Surrogate-model predictions

ML-estimated r2SCAN run on rutile tin dioxide, migration of the Ga interstitial, 1+ charge state finished: migration barrier = 0.6 eV
ML-estimated HSE06 run on h-boron nitride in P6₃/mmc, hexagonal, defect pair of a Be interstitial defect and S incorporated on the N sublattice (Beᵢ–S_N) (remark: shallow levels aren't counted) finished: E(3+/+) - E_VBM = 1.89 eV
surrogate HSE06 run on HfZrO4 in Pc, As on Hf's site next to La on Hf's site, an ordered alloy finished: E_bind (As_Hf• + La_Hf× ⇌ (As_Hf-La_Hf)•, positive = bound) = 0.56 eV
ML-predicted HSE06 run on zinc-blende Si₀.₅Ge₀.₅, defect pair of S incorporated on the Si sublattice and P incorporated on the Si sublattice (S_Si–P_Si), compositionally ordered alloy finished: E_bind (P_Si• + S_Si• ⇌ (P_Si-S_Si)••, positive = bound) = -0.15 eV
ML-HSE06 run on cubic Y2O3 in Ia-3, Si on Y's site next to Ti on Y's site finished: E_bind (Si_Y′ + Ti_Y× ⇌ (Si_Y-Ti_Y)′, positive = bound) = 0.58 eV
ML-HSE06 run on disilicon dinitride oxide in Cmc2₁, orthorhombic, defect pair of a Mn interstitial defect and a F interstitial defect (Mnᵢ–Fᵢ) (remark: shallow levels aren't counted) finished: E(2+/+) - E_VBM = 0.74 eV
ML-predicted HSE06 run on beta-silicon nitride, defect pair of a Si-on-N antisite defect and In incorporated on the Si sublattice (Si_N–In_Si) (remark: shallow levels aren't counted) finished: E(0/2−) - E_VBM = 3.85 eV
ML-HSE06 run on IGZO in P2/m, monoclinic, defect pair of Zr incorporated on the Ga sublattice and Ca incorporated on the Ga sublattice (Zr_Ga–Ca_Ga), compositionally ordered alloy finished: E_bind (neutral defects, positive = bound) = 2.96 eV
surrogate HSE06 run on wurtzite aluminum nitride, defect pair of Be incorporated on the Al sublattice and As incorporated on the N sublattice (Be_Al–As_N) finished: E_bind (As_N• + Be_Al× ⇌ (As_N-Be_Al)•, positive = bound) = 2.21 eV
ML-estimated HSE06 run on monoclinic hafnium oxide, defect pair of a Na interstitial defect and Ti incorporated on the Hf sublattice (Naᵢ–Ti_Hf) finished: E_bind (Fermi level at the host's own trapped hole's level, positive = bound) = 0.31 eV
ML-estimated HSE06 run on wurtzite beryllium oxide, defect pair of a Be vacancy and N incorporated on the O sublattice (V_Be–N_O) (remark: shallow levels aren't counted) finished: E(3+/2+) - E_VBM = 0.79 eV
ML-predicted HSE06 run on zinc-blende ZnSe, defect pair of a Fe interstitial defect and Mg incorporated on the Zn sublattice (Feᵢ–Mg_Zn) finished: E_bind (Mg_Zn× + Feᵢ•• ⇌ (Mg_Zn-Feᵢ)••, positive = bound) = 0.15 eV
ML-HSE06 run on 4H-silicon carbide, defect pair of N incorporated on the C sublattice and Au incorporated on the Si sublattice (N_C–Au_Si) finished: E_bind (Au_Si× + N_C• ⇌ (Au_Si-N_C)•, positive = bound) = 0.78 eV
surrogate HSE06 run on CuAu-I ordered InGaAs2 in P-4m2, W on Ga's site next to a vacancy of Ga, an ordered alloy finished: E_bind (Fermi level at the conduction band minimum, positive = bound) = 1.12 eV
ML-estimated HSE06 run on diamond cubic silicon in Fd3̄m, cubic, defect pair of a vanadium interstitial defect and a vanadium interstitial defect finished: E_bind (vanadiumᵢ× + vanadiumᵢ× ⇌ (vanadiumᵢ-vanadiumᵢ)×, positive = bound) = 1.5 eV
surrogate HSE06 run on 2H-molybdenum disulfide, defect pair of W incorporated on the Mo sublattice and Ta incorporated on the Mo sublattice (W_Mo–Ta_Mo) finished: E_bind (Ta_Mo′ + W_Mo× ⇌ (Ta_Mo-W_Mo)′, positive = bound) = -0.13 eV